Machine-learning estimates, not calculations

[ML-predicted r2SCAN] TaN (space group P-6m2), Ti migration by the vacancy mechanism, WC-type, on N's site, paired with a vacancy of N: migration enthalpy = 4.93 eV
[ML-estimated HSE06] 4H-SiC, F on C's site next to O on C's site: binding energy (attraction positive) for F_C(+1) + O_C(+2) → F_C–O_C(+3) = -0.1 eV